Surrogate-model predictions

* Pb(111) on SiO2(101) (α-cristobalite structure): ML-predicted r2SCAN+rVV10 (remark: this method failed a lab check: a work of adhesion's change between two substrates) W_sep 0.21 J m⁻²
* I41/a BaWO4(101) on I4/mmm BaO2(110): ML-predicted r2SCAN+rVV10 W_sep 0.55 J m⁻²
* SrTl(111) [Pm-3m] deposited on CsCuO(110) [Cmcm]: ML-predicted r2SCAN+rVV10 (remark: this method failed a lab check: work of separation) W_sep 0.68 J m⁻²
* R-3m RbHoSe2(0001) on I4/mcm KInTe2(100): ML-predicted r2SCAN+rVV10 W_sep 0.29 J m⁻²
* nickel diantimonide (101) [Pnnm] deposited on zinc telluride (110) [F-43m]: ML-predicted r2SCAN+rVV10 (remark: this method failed a lab check: work of separation) W_sep 0.62 J m⁻²
* HoHg(110) [Pm-3m] deposited on silver subfluoride (10-10) [P-3m1]: ML-predicted r2SCAN+rVV10 W_sep 3.14 J m⁻²
* titanium silicon carbide (0001) [P63/mmc] deposited on KLaTe2(0001) [R-3m]: ML-predicted r2SCAN+rVV10 (remark: this method failed a lab check: work of separation) W_sep 0.45 J m⁻²
* P21/m MoTe2(001) on P4/mmm TiAl(101): ML-predicted r2SCAN+rVV10 W_sep 1.13 J m⁻²